Surrogate-model predictions

* Cmcm Nb₂B₃(111)/I4/mmm WSi₂(110) interface: ML-predicted r²SCAN+rVV10 separation work 3.59 J m⁻²
* C2/c Ta₆S(100)/Pm-3n Nb₃Ge(110) interface: ML-predicted r²SCAN+rVV10 separation work 4.29 J m⁻²
* Pm-3m ZrRu(111)/P-3m1 Pr₂O₂S(0001) interface: ML-predicted r²SCAN+rVV10 (remark: this method failed a lab check: work of separation) separation work 1.94 J m⁻²
* Fm-3m Co(111)/R-3m RbTmS₂(10-11) interface: ML-predicted r²SCAN+rVV10 (remark: this method failed a lab check: work of separation) separation work 1.12 J m⁻²
* Cmcm TaB(001) on Cmce Ga(111): ML-predicted r²SCAN+rVV10 separation work 3.2 J m⁻²
* I4/mmm BaO₂(001)/Fm-3m SnTe(110) interface: ML-predicted r²SCAN+rVV10 separation work 0.37 J m⁻²
* Fd-3m Ge(100)/Fm-3m K₂Te(110) interface: ML-predicted r²SCAN+rVV10 separation work 0.75 J m⁻²
* Fm-3m ZrB₁₂(100)/P4₁32 Ta₃Al₂C(100) interface: ML-predicted r²SCAN+rVV10 separation work 4.96 J m⁻²
* Al₃Sc(111)/corundum-type Al₂O₃(01−12) interface: ML-predicted r²SCAN+rVV10 (remark: this method failed a lab check: a work of adhesion's change between two substrates) ideal work of separation (W_sep) 1.28 J m⁻²
* Im-3m W(110)/Fdd2 Au₂O₃(110) interface: ML-predicted r²SCAN+rVV10 (remark: this method failed a lab check: work of separation) separation work 5.94 J m⁻²
* Pm-3m PdCu₃(100)/C2/m As₂Te₃(201) interface: ML-predicted r²SCAN+rVV10 (remark: this method failed a lab check: work of separation) separation work 1.54 J m⁻²
* Cmce Ba₂PdF₆(100)/Pnma CaTiO₃(010) interface: ML-predicted r²SCAN+rVV10 separation work 1.27 J m⁻²
* P6₃/mmc Mo₂GaC(0001)/I-42d AgAlSe₂(103) interface: ML-predicted r²SCAN+rVV10 (remark: this method failed a lab check: work of separation) separation work 2.64 J m⁻²
* I-4 Cu2ZnSnS4(001) on Cmcm La3TaO7(100): ML-predicted r²SCAN+rVV10 separation work 1.81 J m⁻²
* P6₃/mmc MnBi(10-10)/I4₁/amd Sn(100) interface: ML-predicted r²SCAN+rVV10 separation work 0.96 J m⁻²
* I4/mmm WSi₂(110)/Pm-3m SrHg(100) interface: ML-predicted r²SCAN+rVV10 separation work 2.09 J m⁻²